Machine-learning estimates, not calculations

{"formula": "alpha-quartz GeO2", "case": "Fe_Ge-W_Ge pair", "xc": "estimated HSE06", "remark": "shallow levels aren't counted", "transition level above valence band (+2/+1) [eV]": 1.83}
{"formula": "InP", "sg": "F-43m", "case": "C atom at an interstitial site carrying total charge -2, zinc-blende", "xc": "estimated r2SCAN", "migration barrier [eV]": 1.24}
{"formula": "zinc-blende GaAs", "case": "Cu interstitial immediately neighbouring a single Li interstitial", "xc": "ML-HSE06", "binding energy of the neutral pair [eV]": 0.65}
{"formula": "diamond", "case": "Bi-on-C substitution adjacent to one La atom in place of a host C atom", "xc": "ML-HSE06", "remark": "shallow levels aren't counted", "-1/-2 level relative to the VBM [eV]": 4.9}
{"formula": "monoclinic ZrO2", "case": "As replacing an O atom next to interstitial F", "xc": "estimated HSE06", "remark": "shallow levels aren't counted", "transition level above valence band (+2/+1) [eV]": 2.46}
{"formula": "HfO2", "sg": "Pca21", "case": "Li substituting for Hf next to a Li atom at an interstitial site", "xc": "surrogate HSE06", "binding energy for Li_Hf(-3) + Li_i(+1) → Li_Hf–Li_i(-2) [eV]": 1.63}
{"formula": "zinc-blende BAs", "case": "+2 state of Cr in interstitial configuration", "xc": "estimated r2SCAN", "kinetic barrier to long-range diffusion [eV]": 2.12}
{"formula": "wurtzite AlN", "case": "first-neighbour pair formed by Mn substituting for Al and a single C atom replacing N", "xc": "ML-HSE06", "binding energy in the neutral charge state [eV]": 1.32}
{"formula": "bulk 2H-WS2", "case": "vacancy on the W site beside substitutional In on the W sublattice", "xc": "surrogate HSE06", "reaction energy gain for In_W(-1) + v_W(-1) → In_W–v_W(-2) [eV]": 0.68}
{"formula": "Sc2O3", "sg": "Ia-3", "case": "interstitial Ge diffusion, bixbyite, charge +4", "xc": "ML-predicted HSE06", "activation energy for migration [eV]": 2.07}
{"formula": "CaF2", "sg": "Fm-3m", "case": "interstitial Re atom, q = +2, fluorite-type", "xc": "ML-HSE06", "rate-limiting migration barrier [eV]": 2.13}
{"formula": "4H-SiC", "sg": "P63mc", "case": "nearest-neighbor pair of a Pt_C substitution and oxygen at a carbon site", "xc": "ML-estimated HSE06", "pair binding energy at total charge 0 [eV]": 1.98}
{"formula": "GaN", "sg": "P63mc", "case": "+2 state of the Zr interstitial, wurtzite", "xc": "ML-predicted r2SCAN", "migration energy [eV]": 1.8}
{"formula": "rutile SnO2", "sg": "P42/mnm", "case": "nearest-neighbor pair of F at an O site and a B_Sn substitution", "xc": "ML-predicted HSE06", "Fermi-level-dependent binding energy at the conduction band's bottom [eV]": 1.15}
{"formula": "wurtzite ZnO", "case": "beryllium in place of one zinc atom paired with a Cu_i interstitial", "xc": "ML-HSE06", "equilibrium binding energy at mid-gap [eV]": 0.4}
{"formula": "InGaZnO4", "sg": "P2/m", "case": "Al at a site normally held by Zn as a nearest neighbour of As substituting for Zn, an ordered alloy", "xc": "ML-HSE06", "remark": "shallow levels aren't counted", "distance of the +4/+3 level below the conduction band [eV]": 1.58}
{"formula": "zinc-blende ZnS", "case": "B at a site normally held by Zn immediately neighbouring one Ni atom in place of a host Zn atom", "xc": "ML-HSE06", "remark": "shallow levels aren't counted", "position of the 0/-1 level above the VBM [eV]": 2.63}
{"formula": "β-Ga2O3", "case": "nearest-neighbour configuration of a single La atom replacing Ga and one Cd atom in place of a host Ga atom", "xc": "ML-estimated HSE06", "remark": "shallow levels aren't counted", "(+1/0) level measured from the valence band maximum [eV]": 0.65}
{"formula": "antiferrodistortive SrTiO3", "case": "substitutional B on the Ti sublattice paired with I in place of one O atom", "xc": "surrogate HSE06", "remark": "shallow levels aren't counted", "transition level above valence band (+3/+2) [eV]": 0.61}
{"formula": "HfZrO4", "sg": "Pc", "case": "single Fe interstitial adjacent to K at a site normally held by Zr, an ordered alloy", "xc": "surrogate HSE06", "neutral complex dissociation energy [eV]": 5.72}
{"formula": "zinc-blende GaP", "case": "Sb_Ga-Zn_Ga complex", "xc": "ML-estimated HSE06", "binding energy (positive if they attract) (Sb_Ga(+2) + Zn_Ga(-1) → Sb_Ga–Zn_Ga(+1)) [eV]": 0.69}
{"formula": "diamond-cubic Ge", "case": "one Al atom in place of a host Ge atom immediately neighbouring a single O atom replacing Ge", "xc": "ML-HSE06", "remark": "shallow levels aren't counted", "transition level below conduction band (0/-1) [eV]": 0.26}
{"formula": "diamond cubic Si", "sg": "Fd-3m", "case": "Ag occupying one Si site paired with the Ga_Si substitutional defect at nearest-neighbour distance", "xc": "estimated HSE06", "binding energy with the Fermi level at the valence band's top [eV]": 1.28}
{"formula": "Y2O3", "case": "+3 state of Ti atom at an interstitial site, bixbyite", "xc": "ML-predicted r2SCAN", "energy barrier for diffusion (excluding formation) [eV]": 1.91}